Surrogate-model predictions

Compound  Case  Functional  Remark  Transition level above valence band (+7/+5) [eV]
polar orthorhombic HfO2  nearest-neighbour pair of the P_Hf substitutional defect and the C-on-O substitution  ML-predicted HSE06  shallow levels aren't counted  1.62